Within ML-r2SCAN+rVV10, amorphous Hf-Ti-Al-O (cation ratio Hf:Ti:Al = 70:16:14) (remark: a learned potential made the glass) is found to have an energy of formation from the elements of -3.61 eV per atom.
amorphous hafnium-molybdenum-silicon (71 at.% Hf, 14 at.% Mo and 15 at.% Si) was studied in ML-DFT (r2SCAN) (remark: a learned potential made the glass), where its energy of formation from the elements equals -0.16 eV per atom.